Estimates from a network trained on simulations:

crystal  symmetry  theory  shear modulus [GPa]
Ba3YCu2Se3O12  P-1  ML-r2SCAN+U  25
K3La(AsO4)2  P21/m, No. 11  ML-r2SCAN+rVV10  26
C6H6Br2KNO3S  P21/c  ML-r2SCAN+rVV10  7
Na2Pb3Br8  R-3m, No. 166  ML-r2SCAN+rVV10  6
ScVSi  I41/amd  ML-r2SCAN meta-GGA  61
CaCoIrSi2  I-4m2  ML-r2SCAN meta-GGA  93
MgCrGa2Cu7Pt  P1, No. 1  ML-r2SCAN meta-GGA  48
Li3Ta8Ir8Sc3Si5  Cm, No. 8  ML-r2SCAN meta-GGA  102
LiTi5N6  R3, No. 146  ML-r2SCAN meta-GGA  194
Ba3Co2Bi4  C2/m, No. 12  ML-r2SCAN+rVV10  18
Bi5Ru2O12  C2/m, No. 12  ML-r2SCAN meta-GGA  44
Nd3Tm2Hg5  P2/m  ML-r2SCAN meta-GGA  24
LaCu2InO5  Pc, No. 7  ML-r2SCAN meta-GGA  50
LiCdOF  P3m1  ML-r2SCAN+U  19
Sr3Au2In  P4/mmm, No. 123  ML-r2SCAN meta-GGA  19
SrP2S6  C2/c, No. 15  ML-r2SCAN meta-GGA  12